Estimates, from a fitted model

Columns: ML-estimated band gap [eV]; ML-estimated melting point T_m [kelvins]; ML-estimated atomic volume [Å³]; ML-estimated Debye temperature θ_D [K]; ML-estimated heat of formation [eV/atom]
K2O10Y2Zr3 = 5.05, 2347, 14.16, 529, -3.52
Ga2SiPbO6 = 3.98, 1395, 12.52, 394, -2.27
SnC8N6 = 4.45, 484, 16.44, 229, 0.43
tetragonal Zn0.82Mn0.18Ga2Se4 (No. 121) = 2.32, 1330, 24.1, 251, -0.79
Cs2HgLa4S8 = 2.85, 1566, 29.1, 204, -2.02
GdTa3O9 = 4.22, 2130, 12.29, 442, -3.27
Cs2BaV2O7 = 3.33, 1253, 19.42, 231, -2.65
tetragonal CeSO0.06F0.94 (No. 129) = 2.08, 2052, 18.48, 346, -3.36
K0.04Cs0.96Ge5BO12 = 4.87, 1371, 13.77, 418, -2.08
RbSrAsS4 = 2.85, 1005, 27.7, 205, -1.17
CoBr3O9 = 2.96, 536, 14.96, 251, -0.18
Nd2B2MoO9 = 3.45, 1544, 12.32, 428, -2.99
ZnCu2Co2S2O2 (I4/mmm) = 1.62, 1296, 13.15, 277, -0.85
Cs2PdAs2Se6 = 1.29, 760, 31.4, 136, -0.60
monoclinic Ca2Sb1.2Bi0.8S5 (No. 14) = 1.52, 1175, 24.7, 249, -1.21
AsTeRu = 0.80, 1484, 19.38, 384, -0.41
Tl2SiSe3 = 1.74, 785, 28.7, 127, -0.49
CdTe0.08Se0.92 = 1.64, 1441, 28.4, 180, -0.71
Na2MgSi = 0.78, 997, 24.4, 367, -0.18
Ti0.15Si0.85O2 = 4.95, 1411, 13.42, 578, -3.11
ScCu(PSe3)2 = 1.52, 1060, 23.6, 192, -0.64
Hg0.7Zn0.3Te = 0.28, 1004, 31.9, 154, -0.27
OsBr4 (osmium tetrabromide) = 1.22, 503, 29.1, 121, -0.31
KCuSeO4F = 2.74, 914, 14.38, 302, -1.40
Cu2ZnGeO4 = 1.80, 1254, 12.10, 333, -1.33
ErCd4Sb3O10 = 2.95, 1249, 15.43, 270, -1.73
LaCeHo3S8 = 1.40, 1919, 23.1, 285, -2.37
HoFe0.14Cr0.86O3 = 2.56, 2409, 10.99, 514, -3.16
In1.9Cu0.1S2.8 = 1.96, 1253, 23.3, 245, -0.71
InSbTe3 = 0.40, 804, 31.4, 150, -0.24
Li2MnSe1.94S0.06O8 (P21/c) = 3.84, 912, 12.83, 361, -1.55
Li2TiWO6 = 3.46, 1471, 10.13, 510, -2.64